Estimated by a model fitted to DFT

[estimated HSE06] wurtzite GaN, interstitial Ga next to interstitial Ga: stabilization energy of the pair in Ga_i(+1) + Ga_i(+1) + e⁻ → Ga_i–Ga_i(+1) = 1 eV
[ML-predicted HSE06] monoclinic HfO2 (space group P21/c), Y on Hf's site next to interstitial vanadium (V, which isn't a vacancy): pairing energy for Fermi level at the host's own trapped hole's level (energy cost of separating the pair) = 0.41 eV
[ML-HSE06] 4H-SiC, 1NN complex of the Ba-on-Si substitution with F substituting for C: binding energy of the pair in charge state 0 = 4.1 eV